These calculated values have been blurred a little, so none is exact

When a vacancy on the oxygen site beside hafnium on the aluminum site in α-Al2O3 is calculated with approximate HSE06, the binding energy in the neutral charge state is 1.6 eV.
When a vanadium atom occupying a silicon lattice site adjacent to a beryllium atom occupying a silicon lattice site in 4H-SiC (P6_3mc) is calculated with approximate HSE06 hybrid DFT, the (0/−) level relative to the valence band maximum is 1.23 eV.
When a complex of Hf replacing an Al atom and substitutional O on the N sublattice in wurtzite AlN (P63mc) is calculated with approximate HSE06, the ε(+1/0) above the valence band maximum is 3.63 eV.
When an O interstitial beside Sn at a Si site in α-quartz SiO2 is calculated with approximate HSE06, the energy released by the reaction Sn_Si(0) + O_i(0) → Sn_Si–O_i(0) is 0.35 eV.
We ran approximate HSE06 on La on interstitial sites in the +3 charge state in bixbyite Sc2O3 and found that its long-range migration barrier (in all three dimensions) is 2.64 eV.
We ran approximate HSE06 on a vacancy on the S sublattice immediately neighbouring the V_W defect in bulk 2H-WS2 and found that its binding energy of the complex formed via v_S(0) + v_W(0) → v_S–v_W(0) is 2.12 eV.
We ran approximate HSE06 on the O_i-O_i pair in beta-Si3N4 (P63/m) (remark: O_i–O_i can rearrange into a lower defect) and found that its (-1/-2) level measured from the valence band maximum is 2.47 eV.
When the C_Ga-C_N pair in wurtzite GaN is calculated with approximate HSE06 (remark: the host may rearrange around C_Ga–C_N(+4); C_Ga–C_N(+4) may not be converged; the host may rearrange around C_N(+3)), the defect-pair binding energy for C_Ga(+1) + C_N(+3) → C_Ga–C_N(+4) is 3.15 eV.
We ran approximate HSE06 on N substituting for O next to a V_Mg vacancy in MgO (Fm-3m) (remark: N_O–v_Mg(+3) can rearrange into a lower defect; N_O–v_Mg can rearrange into a lower defect) and found that its energy lowering upon pairing, N_O(+3) + v_Mg(0) → N_O–v_Mg(+3) is 4.94 eV.
When Bi at a Si site paired with the Si vacancy in silicon is calculated with approximate HSE06, the energy released by the reaction Bi_Si(+1) + v_Si(0) → Bi_Si–v_Si(+1) is 0.98 eV.
We ran approximate HSE06 on a vacancy of La next to a vacancy of O in A-La2O3 and found that its binding energy (positive if they attract) (Fermi level at mid-gap) is 1.2 eV.
We ran approximate HSE06 on the Sc_Hf substitutional defect as a nearest neighbour of the La_Hf substitutional defect in Hf0.5Zr0.5O2 in hafnia's polar orthorhombic form, with Hf and Zr in alternate (001) planes (remark: the host may rearrange around La_Hf–Sc_Hf(0)) and found that its depth of the 0/-2 level below the CBM is 4.01 eV.
We ran approximate HSE06 on As at a site normally held by Si immediately neighbouring P occupying one Si site in SiGe, ordered as zinc blende (the real alloy is random) (remark: As_Si–P_Si(+1) can rearrange into a lower defect; As_Si–P_Si can rearrange into a lower defect) and found that its thermodynamic +2/+1 level above the valence band is 0.15 eV.
We ran approximate HSE06 on a titanium atom occupying a molybdenum site next to a vacancy on the molybdenum site in 2H-MoS2 and found that its transition level below conduction band (0/-1) is 1.14 eV.
We ran approximate HSE06 on tin in place of one carbon atom beside tin at a carbon site in diamond (remark: Sn_C–Sn_C(-2) may not be converged) and found that its energy gain upon Sn_C(0) + Sn_C(0) + 2 e⁻ → Sn_C–Sn_C(-2) is -3.42 eV.
We ran approximate HSE06 on a complex of Zn at a Ga site and a V_O vacancy in InGaZnO4 (P2/m) (an ordered alloy) and found that its complex binding energy, Zn_Ga(-1) + v_O(+2) → Zn_Ga–v_O(+1) is 0.97 eV.
When C on O's site next to F on O's site in monoclinic ZrO2 (P21/c) is calculated with approximate HSE06, the defect-pair binding energy for C_O(-2) + F_O(+1) → C_O–F_O(-1) is 0.35 eV.
When substitutional Sc on the Hf site and Sn at a site normally held by Hf on neighbouring sites in monoclinic HfO2 (P21/c) is calculated with approximate HSE06, the transition level above valence band (+2/0) is 0.15 eV.
We ran approximate HSE06 on As_int(-1) in SnO (P4/nmm) (tetragonal) and found that its activation energy for migration (within the (0 0 1) plane) is 0.72 eV.
When mobile interstitial Cl in charge state -1 in GaAs (F-43m) (zinc-blende) is calculated with approximate HSE06, the migration barrier (in all three dimensions) is 0.79 eV.
When the Se_P substitutional defect and Se substituting for P on neighbouring sites in zinc-blende InP (F-43m) is calculated with approximate HSE06, the pair binding energy for a Fermi level at the conduction band's bottom is -0.18 eV.
When a complex of yttrium on the titanium site and a missing oxygen atom in anatase TiO2 (I41/amd) is calculated with approximate HSE06 (remark: the host may rearrange around Y_Ti(+1)), the binding energy at E_F = the host's own trapped hole's level is -0.53 eV.
We ran approximate r2SCAN on interstitial C diffusion in ZnO (P63mc) (wurtzite, charge +4) and found that its energy barrier for diffusion (excluding formation) (within the (0 0 1) plane) is 1.64 eV.
When the Si_Y-V_O complex in bixbyite Y2O3 is calculated with approximate HSE06, the association energy for Si_Y(+1) + v_O(+2) → Si_Y–v_O(+3) is 0.61 eV.
We ran approximate HSE06 on Si on In's site next to interstitial O in bixbyite In2O3 and found that its transition level above valence band (+2/+1) is 0.27 eV.
When Mo substituting Al and migrating via a Al vacancy in fcc Al is calculated with approximate r2SCAN, the migration barrier (in all three dimensions) is 2.27 eV.
We ran approximate HSE06 on Be interstitial in the +2 charge state in YF3 (Pnma) (orthorhombic) and found that its diffusion barrier (along [0 1 0]) is 0.18 eV.
When Be in place of one Ga atom paired with a vacancy on the In site in In0.5Ga0.5As, with In and Ga in alternate (001) planes (the real alloy is mostly random) is calculated with approximate HSE06 (remark: Be_Ga–v_In(0) can rearrange into a lower defect; the host may rearrange around Be_Ga–v_In(0); Be_Ga–v_In can rearrange into a lower defect; v_In can rearrange into a lower defect), the fixed-charge binding energy (q = 0) is 0.84 eV.
When a complex of a single Mg atom replacing Ti and Nb substituting for Ti at nearest-neighbour separation in tetragonal SrTiO3 (I4/mcm) is calculated with approximate HSE06 (remark: sensitive to the host's soft mode; the perfect host can distort, which the reference lacks; the host may rearrange around Mg_Ti–Nb_Ti(+1)), the transition level for +1/-1 relative to the VBM is 0.82 eV.